These calculated values have been blurred a little, so none is exact

approximate HSE06 run on zinc-blende GaSb (space group F-43m), vacancy of Sb next to interstitial H (remark: v_Sb–H_i(-1) can rearrange into a lower defect; v_Sb–H_i can rearrange into a lower defect) finished: position of the 0/-1 level above the VBM = 0.52 eV
approximate HSE06 run on 4H-SiC, O interstitial as a nearest neighbour of a single C interstitial finished: transition level above valence band (-1/-2) = 3.06 eV
approximate HSE06 run on polar orthorhombic HfO2 (space group Pca21), Ti at a site normally held by Hf paired with Al at a site normally held by Hf at nearest-neighbour distance (remark: Al_Hf–Ti_Hf(-8) may not be converged; some electrons of Al_Hf–Ti_Hf(-8) may be the host's own) finished: ε(-3/-8) referenced to the valence band edge = 5.65 eV
approximate HSE06 run on alpha-Al2O3, F_O-Hf_Al complex (remark: some electrons of F_O–Hf_Al(-3) may be the host's own; some electrons of F_O–Hf_Al(-4) may be the host's own) finished: ε(-3/-4) − E_V = 7.92 eV